Surrogate-model predictions

film of orthorhombic Pt2Ge3(100) on NaCl-type TbAs(100) by estimated r2SCAN+rVV10 → interface separation energy 1.73 J m-2
film of face-centered cubic Rh(100) on cubic LiCl(100) by estimated r2SCAN+rVV10 (remark: this method failed a lab check: work of separation) → interface separation energy 0.64 J m-2